# Surrogate-model predictions for materials that may not exist (not calculations)

Mg5V2O10 (No. 14); ML-r2SCANh; E(lowest non-FM order) − E(FM) 0 meV per magnetic atom